Crystal  Symmetry  Functional  Wavelength (dip in reflectance) [nm]
tetragonal SrIr₂Si₂  I4/mmm, no. 139  ML-r2SCAN  462
trigonal Hf₃IrZn₂  P3̄m1, no. 164  ML-r2SCAN  397